Estimates from a network trained on simulations for real and hypothetical materials (not simulated directly)

Compound & Symmetry & System & Theory & E$_{surf}$ [J/m^2] \\
\hline
Li$_6$MgNi$_3$B$_7$ (121) & Ibam & - & ML-r2SCAN & 0.95 \\
PdAlTe2 & I-42d & (100) surface & ML-r2SCAN & 0.39 \\
BaZrNb2O8 & P-3m1 & (10-10) surface & ML-r2SCAN+rVV10 & 0.82 \\
MoFeAs$_2$ (11$\bar{2}$8) & P6$_3$/mmc & - & ML-r2SCAN & 1.34 \\
AgZrVO$_5$ (100) & Pbam & - & ML-r2SCAN & 0.61 \\
WMn4Al3 & P4/mmm & (111) surface & ML-LDA & 2.84 \\
AgIO2F2 & Cmcm & (111) surface & ML-r2SCAN & 0.27 \\
C15H9ClO & P21 & (001) surface & ML-r2SCAN & 0.03 \\
RaVOF$_4$ (10$\bar{1}$0) & R$\bar{3}$ & - & ML-r2SCAN+U & 0.39 \\
Nd$_3$Mg$_8$Nb$_3$S$_2$O$_{26}$ (11$\bar{2}$) & P2$_1$/c & - & ML-r2SCAN & 1.14 \\
La$_6$BiO$_{12}$ (001) & Pmma & - & ML-r2SCAN & 0.79 \\
LaYSe$_3$ (221) & Cmcm & - & ML-r2SCAN & 0.60 \\
TaRu3 & P63/mmc & (20-21) surface & ML-r2SCAN & 2.70 \\
SrAl2B28 & P1 & (100) surface & ML-r2SCAN & 2.23 \\
CsTe$_2$O$_6$ (10$\bar{1}$4) & R$\bar{3}$m & - & ML-r2SCAN & 0.66 \\
In$_4$NbO (110) & Imma & - & ML-r2SCAN & 0.54 \\